Surrogate-model predictions

{"compound": "3C-SiC", "system": "Au in place of one C atom paired with W in place of one C atom", "method": "estimated HSE06", "binding energy (positive if they attract) (Au_C(-2) + W_C(+1) → Au_C–W_C(-1)) [eV]": 2.31}
{"compound": "monoclinic ZrO2", "system": "Fe_Zr-O_i complex", "method": "ML-HSE06", "binding energy evaluated at mid-gap [eV]": 0.02}
{"compound": "ferroelectric orthorhombic HfO2", "system": "silver substituting for hafnium next to nitrogen at an oxygen site", "method": "estimated HSE06", "remark": "shallow levels aren't counted", "transition level above valence band (0/-1) [eV]": 2.5}
{"compound": "Hf0.5Zr0.5O2 in hafnia's polar orthorhombic form, with Hf and Zr in alternate (001) planes", "system": "Ge on Hf's site next to interstitial Mn", "method": "estimated HSE06", "remark": "shallow levels aren't counted", "energy of the +1/0 transition below the conduction band bottom [eV]": 1.88}
{"compound": "theta-Al2O3", "space_group": "C2/m", "system": "complex of a tin atom occupying an aluminum site and yttrium on the aluminum site", "method": "estimated HSE06", "fixed-charge binding energy (q = +1) [eV]": 0.04}
{"compound": "hexagonal GaN", "system": "vacant Ga site with an extra N atom between lattice sites as its nearest neighbour", "method": "surrogate HSE06", "remark": "shallow levels aren't counted", "0/-1 level relative to the VBM [eV]": 2.23}
{"compound": "Ga2O3", "space_group": "C2/m", "system": "Fe on interstitial sites in charge state +1, β-phase", "method": "estimated HSE06", "hopping barrier for long-range diffusion [eV]": 0.16}